Compound	Space group	Method	Shear modulus [GPa]
GaCsS₂Kr₃	#15	ML-r2SCAN+rVV10	6.0
osmium hydride (Os₃H)	#182	ML-r²SCAN	213
Li4Ac4Ge6B	I-4m2	ML-r2SCAN+rVV10	42.3
radium niobium copper oxide (RaNbCuO₄)	#1	ML-r²SCAN	22.5
Ge₃P₇Se₃	#4	ML-r2SCAN+rVV10	16.1
Gd3Ni7B2	P63/mmc	ML-r²SCAN	69
ThK₂Si₃O₉	#176	ML-r²SCAN	30.5
intermetallic Ca₂Zn	#140	ML-PBEsol	11.4
Ta4NiC4	I4/m	ML-PBEsol	149
Sm2TiO5	Pnma	ML-r²SCAN	68
GaHgTe₁₂Mo₄W₂	#143	ML-r²SCAN	17.8
Hf6PtIn2	P-62m	ML-r²SCAN	62